Rough figures, taken from calculations and perturbed at random.

For Cu-vacancy-assisted migration of Cu-site Zn in fcc Cu, the solute–vacancy binding energy E_b (E_b > 0 for attraction) expected from approximate DFT (r2SCAN) is 0.00 eV.
As for a Σ3 (111) twin boundary in iridium with sulfur replacing the host atom at one spacious site per 3 boundary unit cells, the GB segregation energy E_seg per defect with approximate DFT (r2SCAN) comes out at -0.5 eV.
With exchange and correlation described by approximate r2SCAN+rVV10 with HSE06 band edges, the valence band offset (ZrNI relative to GeSe) for GeSe/ZrNI bilayer (remark: this method failed a lab check: barrier for holes) is about -1.03 eV.
Approximate hybrid DFT (HSE06) puts the binding energy E_b (neutral pair from neutral constituents, positive if bound) for substitutional Ge neighboring substitutional Te in diamond cubic Si at -0.02 eV.
Our approximate hybrid DFT (HSE06) estimate of the binding energy E_b (Fermi energy at the valence band edge, positive if bound) for a Ge vacancy neighboring the H interstitial in argutite (GeO₂) (remark: the host may rearrange around v_Ge–H_i(+1); v_Ge–H_i can rearrange into a lower defect; v_Ge(0) can rearrange into a lower defect; the host may rearrange around v_Ge(0); v_Ge can rearrange into a lower defect) is about 1.7 eV.
Based on approximate DFT (r2SCAN), the energy of the lowest-lying structure found with net charge +2 and pair distance 3.61 Å, referenced to the closest pair for an O dopant on a C site neighboring a Ti dopant on a Si site in 4H-SiC is estimated at 0.87 eV.
Estimated Φ_Bn for the tetragonal CoPt(001)/orthorhombic SrBi₂Ta₂O₉(100) interface (remark: this method failed a lab check: a barrier's change between two metals on one substrate) (approximate r2SCAN+rVV10 with HSE06 band edges): about 0.37 eV.
With approximate DFT (r2SCAN), the rigid work of separation for a largely disordered AlPt gate electrode on Al₂O₃, with 4.5 O/nm² at the interface (remark: a learned potential made the glass) is 2.7 J m-2.
Based on approximate HSE06 with spin–orbit coupling, the segregation energy relative to the bulk for the boron dopant replacing silicon at site 1 of atomic plane 3 (coordinated by 4 Si) at the interface between silicon and amorphous Ti₀.₅₀Si₀.₅₀, sample 21 is estimated at -0.55 eV.
In approximate DFT (r2SCAN), the energy of the lowest-lying structure found with net charge +1 and pair distance 4.41 Å, referenced to the closest pair associated with a Sb dopant on a Ge site neighboring a Si dopant on a Ge site in argutite (GeO₂) is 0.1 eV.
